Ti3Ru [Cmcm] by ML-r²SCAN -> resistivity–mean free path product along the worst axis 18.1 ×10⁻¹⁶ Ω m²